Machine-learning estimates, not calculations

| crystal | space group | system | theory | result |
|---|---|---|---|---|
| alpha-quartz SiO2 | - | Sc_{Si}-Cu_{i} complex | ML-HSE06 | binding energy (positive if they attract) (Fermi level at the valence band's top) 0.97 eV |
| polar orthorhombic HfO2 | Pca21, no. 29 | N_{O}-Na_{Hf} complex | ML-estimated HSE06 | binding energy (positive if they attract) (N_O(0) + Na_Hf(-3) → N_O–Na_Hf(-3)) 0.08 eV |